# Values estimated by a neural network

Ti(0001)–TiSi(210) interface by ML-r2SCAN+rVV10 (remark: this method failed a lab check) -> work of separation 3.9 J/m²